crystal	space group	method	interband contribution to ε2 at 5 eV
tetragonal Zn2WIr3	P4/mmm, no. 123	ML-r2SCAN meta-GGA	10.4